# Surrogate-model predictions for known or invented materials (not calculations)

According to ML-r2SCAN, a neutral O vacancy in CaAl2O4 (Pnma) (O-rich) has an E_f of 7.3 eV.